Pa6NiTe2 (P-62m); ML-r2SCAN+rVV10; Fermi-level spin polarization magnitude 1.6 %